Machine-learning estimates, not calculations

## Rh (001)/C (111) (diamond structure) interface
surrogate r2SCAN+rVV10 results
remark: this method failed its lab check
interfacial cleavage energy: 2.89 J/m2

## MnPt (001)/Ru$_{2}$B$_{3}$ (10$\bar{1}$2) stack
surrogate r2SCAN+rVV10 results
work of separation (WoS): 4.53 J/m2

## Au (111)/Zr$_{3}$Al$_{3}$C$_{5}$ (0001) stack
surrogate r2SCAN+rVV10 results
work of separation (WoS): 2.95 J/m2

## Pd$_{7}$Se$_{2}$ (001)/Ir$_{2}$Si (100) stack
surrogate r2SCAN+rVV10 results
work of separation (WoS): 3.37 J/m2

## Zr (0001)/Be (0001) stack
surrogate r2SCAN+rVV10 results
work of separation (WoS): 3.62 J/m2

## NdSb (100)/Ca$_{2}$Ta$_{2}$O$_{7}$ (100) stack
surrogate r2SCAN+rVV10 results
remark: this method failed a lab check: work of separation
work of separation (WoS): 1.02 J/m2

## HfN (100)/BaTiF$_{6}$ (10$\bar{1}$0) stack
surrogate r2SCAN+rVV10 results
remark: this method failed a lab check: work of separation
work of separation (WoS): 1.37 J/m2

## Bi (0001)/InSbS$_{3}$ (001) stack
surrogate r2SCAN+rVV10 results
remark: this method failed a lab check: work of separation
work of separation (WoS): 0.31 J/m2

## Tm (0001)/NdPt$_{2}$ (111) stack
surrogate r2SCAN+rVV10 results
work of separation (WoS): 3.47 J/m2

## I41md NbAs(001) on Fddd TiGe2(010)
surrogate r2SCAN+rVV10 results
work of separation (WoS): 3.58 J/m2

## hexagonal MoTe$_{2}$ (0001)/La$_{4}$O$_{4}$Se$_{3}$ (110) stack
surrogate r2SCAN+rVV10 results
work of separation (WoS): 0.41 J/m2

## AlP (100)/ZnSiAs$_{2}$ (100) stack
surrogate r2SCAN+rVV10 results
work of separation (WoS): 1.83 J/m2